These calculated values have been blurred a little, so none is exact

α-Al2O3, single N atom replacing O directly beside the H_i defect / approximate HSE06 / +1/0 level, VBM-referenced: 1.03 eV
monoclinic HfO2, substitutional Si on the Hf sublattice beside Sc substituting for Hf / approximate HSE06 / ε(-1/-2) − E_V: 4.28 eV